Output of a DFT surrogate (not simulated directly).

Crystal & Space group & Case & Theory & Remark & Result \\
\hline
TiS$_{2}$/BiOCl monolayer junction & - & - & ML-r²SCAN+rVV10 & - & work of separation without relaxation 0.22 J/m^2 \\
FeNiCuGe$_{2}$ & P3m1 & (11$\bar{2}$0)-oriented surface & ML-PBEsol & - & surface energy 1.43 J/m^2 \\
GaVO4 & Cmcm & F on O's site, in the growth that favours it most & ML-r²SCAN with HSE06 band edges & further charges may be stable & formation energy for E$_{F}$ in the middle of the band gap 0.37 eV \\
tetragonal Si$_{3}$Ge(112) [diamond structure (110)]/monoclinic HfS$_{3}$(001) & - & - & ML-r²SCAN+rVV10 & this method failed a lab check & ideal work of separation 0.72 J/m^2 \\
BeSi$_{2}$Sb$_{2}$ & F222 & T/K = 300 & ML-r²SCAN+rVV10 & - & isotopically pure lattice thermal conductivity 35 W/m-K \\
LuFeO$_{3}$ & Pnma & (210)-oriented surface, from the bulk band edges & ML-r²SCAN+U & - & ionization potential 6.51 eV \\
In$_{6}$GaBi$_{6}$As$_{5}$ & P4/mmm & - & ML-r²SCAN+rVV10 & - & compression modulus 54 GPa \\
Zn0.5Cd0.5Se/AlAs on InP(001) & - & - & ML-HSE06 + SOC & this method failed a lab check & conduction-band edge of AlAs above that of Zn$_{0.5}$Cd$_{0.5}$Se 0.52 eV \\
Pd$_{2}$Au$_{8}$In & C2/m & - & ML-r2SCAN & - & plasma frequency ω$_{p}$ 6.54 eV \\
orthorhombic HfSi(001)/cubic LaAlO$_{3}$(110) & - & - & ML-r²SCAN+rVV10 & this method failed a lab check & ideal work of separation 1.67 J/m^2 \\
Ir(001)/KTaO$_{3}$(110) (cubic perovskite structure) & - & - & ML-r²SCAN+rVV10 with HSE06 band edges & - & Schottky barrier height for electrons 0.20 eV \\
glassy Mg–Si–La–O–N (19.4 at.% Mg, 16.5 at.% Si, 6.3 at.% La, 49.7 at.% O and 8.1 at.% N) & - & - & ML-r2SCAN & a learned potential made the glass & estimated band gap including tail states 3.44 eV \\
α-BaCu$_{2}$S$_{2}$(001)/rhombohedral MoS$_{2}$(0001) interface & - & - & ML-r²SCAN+rVV10 with HSE06 band edges & - & valence-band edge of BaCu$_{2}$S$_{2}$ above that of MoS$_{2}$ 0.40 eV \\
Hf$_{6}$CoSb$_{2}$ & P$\bar{6}$2m & - & ML-r2SCAN & - & plasma frequency ω$_{p}$ 3.43 eV \\
In$_{3}$Ir(BO$_{3}$)$_{4}$ & P$\bar{1}$ & vacancy on the O sublattice (V$_{\mathrm{O}}$) & ML-DD-RSH-CAM & further charges may be stable & transition level ε(+1/0) measured from the VBM 2.40 eV \\
titanite (CaTiSiO$_{5}$) & C2/c & - & ML-r2SCAN & - & rigidity modulus 70 GPa \\